Learned estimates of DFT results for known or invented materials.

According to ML-r2SCAN+rVV10, RbSrYCl6 (space group P-31c, trigonal) has an estimated least direct gap of 5.93 eV.

At the ML-r2SCAN+U+rVV10 level, Tl2CuVCl6 (space group P-3m1, trigonal) shows a hole mass (in the ab plane) of 6.4 m_e.

According to ML-r2SCAN+U, CoNb2O6 (space group P212121) has a hole mass (along c) of 14.4 m_e.

According to ML-r2SCAN, CuCoTi(SO4)3 (space group R3c, rhombohedral) has a distance to the next conduction band of its spin of 0.02 eV.